Estimated by a model fitted to DFT

RuO₂(100) (P4₂/mnm)/LaAlO₃(11-20) (R-3c) by estimated r2SCAN+rVV10 (remark: this method failed a lab check: work of separation) → interface separation energy 2.6 J m⁻²
LiGa(110) (Fd-3m)/PtSn(10-11) (P6₃/mmc) by estimated r2SCAN+rVV10 → interface separation energy 2.2 J m⁻²
Ag₃Sn(001) (Pmmn)/ScGe(010) (Cmcm) by estimated r2SCAN+rVV10 → interface separation energy 1.6 J m⁻²
NiSi₂(110) (Fm-3m)/YTaO₄(001) (P2/c) by estimated r2SCAN+rVV10 (remark: this method failed a lab check: work of separation) → interface separation energy 0.7 J m⁻²
tungsten carbide-type TaN(10−10)–Be(0001) interface by estimated r2SCAN+rVV10 (remark: this method has passed no lab check, and failed one on pairs that react) → work of interfacial separation per unit area 1.9 J m⁻²
PdGe(101) (Pnma)/Dy(10-10) (P6₃/mmc) by estimated r2SCAN+rVV10 → interface separation energy 3.1 J m⁻²
Nb₆C₅(11-1) (C2/m)/Os(10-10) (P6₃/mmc) by estimated r2SCAN+rVV10 → interface separation energy 4.4 J m⁻²
Co(111) (Fm-3m)/CaCN₂(11-20) (R-3m) by estimated r2SCAN+rVV10 (remark: this method failed a lab check: work of separation) → interface separation energy 0.8 J m⁻²
TaAs(103) (I4₁md)/YZn(110) (Pm-3m) by estimated r2SCAN+rVV10 → interface separation energy 2.6 J m⁻²
TiW(100) (Fd-3m) [bcc (100)]/RbN₃(001) (I4/mcm) by estimated r2SCAN+rVV10 (remark: this method failed a lab check: work of separation) → interface separation energy 1.8 J m⁻²
P63/mmc Hf(10-10) on Pnma Sr2Ge(001) by estimated r2SCAN+rVV10 (remark: this method failed a lab check: work of separation) → interface separation energy 1.7 J m⁻²
PtSb(10-11) (P6₃/mmc)/LiRhO₂(10-14) (R-3m) by estimated r2SCAN+rVV10 (remark: this method failed a lab check: work of separation) → interface separation energy 1.5 J m⁻²
Ti₂C(100) (Fd-3m)/CuAl(001) (C2/m) by estimated r2SCAN+rVV10 → interface separation energy 3 J m⁻²
TiAl(101) (P4/mmm)/Nb₂Se₉(010) (P-1) by estimated r2SCAN+rVV10 (remark: this method failed a lab check: work of separation) → interface separation energy 2.2 J m⁻²
WC(11-20) (P-6m2)/CaCO₃(10-11) (R-3c) by estimated r2SCAN+rVV10 (remark: this method failed a lab check: work of separation) → interface separation energy 0.9 J m⁻²
CaCO₃(10−14)–Ca(001) interface by estimated r2SCAN+rVV10 (remark: this method failed a lab check: a work of adhesion's change between two substrates) → work of interfacial separation per unit area 0.9 J m⁻²